Calculated results with some random noise added

monoclinic gallium sesquioxide, Cl_O-N_O associate; approximate HSE06 hybrid DFT; E_bind (> 0 is attractive) for Cl_O⁺¹ + N_O⁺¹ -> (Cl_O–N_O)⁺² -0.51 eV
ordered Hf0.5Zr0.5O2 in Pc, no. 7, Al_Hf-H_i associate, ordered alloy structure; approximate HSE06 hybrid DFT; E_bind (> 0 is attractive) for neutral defects 5.18 eV
2H-tungsten(IV) selenide, Ta_W-H_i associate; approximate HSE06 hybrid DFT; E_bind (> 0 is attractive) for Fermi energy at the conduction band edge 0.44 eV
diamond cubic elemental silicon in Fd-3m, no. 227, Au_Si-Bi_Si associate; approximate HSE06 hybrid DFT; E_bind (> 0 is attractive) for Au_Si⁰ + Bi_Si⁺¹ -> (Au_Si–Bi_Si)⁺¹ -0.01 eV